Approximate values: calculated results with some random noise added.

Note on aluminum antimonide (110) [F-43m] grown on indium phosphide (110) [F-43m]: VBM of the film relative to the substrate with approximate r2SCAN+rVV10 with HSE06 band edges is 0.61 eV.
Within approximate r2SCAN+rVV10, the unrelaxed W_sep for ML zirconium diselenide/palladium (100) comes to 1.31 J/m2.
For Sn(100) on ZrO2(−111) (baddeleyite structure) (remark: this method failed a lab check: a work of adhesion's change between two substrates), the ideal work of separation (W_sep) at the approximate r2SCAN+rVV10 level of theory is about 0.95 J/m2.
As for germanium sitting on aluminum or gallium sites where the AlAs layer meets the underlying GaAs(001) (1.56 x 10^14 cm^-2), the interface segregation energy with respect to a bulk-like site in AlAs with approximate HSE06 comes out at about -0.01 eV.
In this work, the 3D migration energy barrier Em for beryllium hopping between interstitial positions in zinc-blende AlAs (F-43m, doubly positive) at the approximate HSE06 level is about 1.14 eV.
Note on a lanthanum oxychloride/ZnPS3 heterobilayer: CBM of the top layer relative to the bottom layer with approximate r2SCAN+rVV10 with HSE06 band edges is about 1.30 eV.
The approximate HSE06 trap level Et − Ev (+1/0) for a complex of a gallium atom occupying a silicon lattice site and an oxygen interstitial in 4H-SiC is about 0.27 eV.
Within the approximate HSE06 approximation, the pair binding energy (positive = bound) for neutral pair from neutral constituents for a complex of a fluorine atom occupying an oxygen lattice site and a titanium atom occupying a hafnium lattice site in ordered Hf0.5Zr0.5O2 (Pc, compositionally ordered alloy) takes the value about 1.6 eV.
Our approximate HSE06 estimate of the trap depth Ec − Et (+5/+3) for a complex of a sulfur atom occupying an oxygen lattice site and a zirconium atom occupying a gallium lattice site in beta-Ga2O3 (remark: S_O–Zr_Ga(+5) may not be converged; the host may rearrange around S_O–Zr_Ga(+5)) is about 3.39 eV.
The VBM of the first layer relative to the second layer for In0.6875Al0.3125As0.0625Sb0.9375/In0.5625Al0.4375Sb on InSb(001), according to approximate HSE06 with spin–orbit coupling, is about 0.17 eV.
